According to ML-r2SCAN, CsCuZnTe2 (I-4m2) has a shear modulus of 14.4 GPa.

According to ML-r2SCAN, Co2Cu5SbAsPd5 (No. 164) has a shear modulus of 42.2 GPa.

According to ML-r²SCAN+rVV10, Na7LiI8 (P2/m) has a shear modulus of 10.1 GPa.

At the ML-r²SCAN+U level, Li2Mn3Cl8 (No. 14) shows a shear modulus of 12.8 GPa.

At the ML-r²SCAN+rVV10 level, KCd4ScTe6 (No. 164) shows a shear modulus of 14.1 GPa.

According to ML-r2SCAN, V7Ni17Ga4Zn4 (No. 107) has a shear modulus of 72 GPa.

At the ML-r2SCAN level, Er6Zn23 (No. 225) shows a shear modulus of 51 GPa.

At the ML-r²SCAN+rVV10 level, Mn2PtS6 (No. 12) shows a shear modulus of 23.8 GPa.

According to ML-r²SCAN+U, Li3Gd2GePO8 (P3m1) has a shear modulus of 43.1 GPa.

According to ML-r2SCAN, Ba2PaO3 (No. 70) has a shear modulus of 46.2 GPa.

According to ML-r²SCAN+rVV10, BaMg3O4 (No. 194) has a shear modulus of 67 GPa.

According to ML-PBEsol, Zn14GaAl (P4/mmm) has a shear modulus of 19.5 GPa.